Neural-network predictions for known or invented materials

Formula & Space group & Method & ν \\
\hline
Y$_{3}$NiGa$_{3}$Ge$_{2}$ & P-62m, No. 189 & ML-r2SCAN & 0.265 \\
MgMn$_{5}$O$_{8}$ & I-4m2, No. 119 & ML-r2SCAN+U & 0.333 \\
YbRu2Si2 & I4/mmm & ML-r2SCAN & 0.270 \\
SrIrGe12 & P4/mmm & ML-r2SCAN & 0.273 \\
Sr$_{4}$YSi$_{3}$ & I4/mcm, No. 140 & ML-r2SCAN & 0.221 \\
TiCoNi$_{2}$ & P4/mmm, No. 123 & ML-r2SCAN & 0.266 \\
Sc$_{14}$Ti$_{2}$CrAs$_{7}$Se$_{8}$ & P4/mmm, No. 123 & ML-r2SCAN & 0.226 \\
NaFe$_{3}$B$_{4}$ & Pm, No. 6 & ML-r2SCAN & 0.209 \\
In$_{4}$GaSn & P4/mmm, No. 123 & ML-r2SCAN & 0.440 \\
Sr$_{3}$Ca$_{2}$Pd$_{2}$ & C2/m, No. 12 & ML-r2SCAN & 0.280 \\
Ca$_{6}$CrAu$_{2}$ & P-62m, No. 189 & ML-r2SCAN & 0.319 \\
Mn$_{2}$Be$_{17}$ & P3m1, No. 156 & ML-r2SCAN & 0.100 \\
AlAg$_{2}$Au$_{2}$ & C2/m, No. 12 & ML-r2SCAN & 0.384 \\
LaIrWO & P4/nmm, No. 129 & ML-r2SCAN & 0.331 \\
La$_{6}$MgSi$_{2}$Ge$_{2}$Pt & P-3m1, No. 164 & ML-r2SCAN & 0.304 \\
YFeAu$_{2}$ & P4/mmm, No. 123 & ML-r2SCAN & 0.363 \\
BaSrZn$_{2}$Si$_{2}$ & P-3m1, No. 164 & ML-r2SCAN & 0.198 \\
S$_{9}$H$_{7}$BrCuN$_{3}$O$_{2}$ & P-1, No. 2 & ML-r2SCAN+rVV10 & 0.307 \\
Pd$_{3}$Ag$_{2}$Sb & P4/n, No. 85 & ML-r2SCAN & 0.409 \\
Au$_{4}$AsSb$_{3}$ & Cmmm, No. 65 & ML-r2SCAN & 0.398 \\
CuIrPd$_{9}$Au & C2/m, No. 12 & ML-r2SCAN & 0.359 \\
Zr3N2Se2 & P63/mmc & ML-r2SCAN & 0.258 \\
Ca$_{2}$TiPd$_{9}$ & P4/mmm, No. 123 & ML-r2SCAN & 0.340 \\
Cs2Ca4S5O7 & C2/c & ML-r2SCAN & 0.288 \\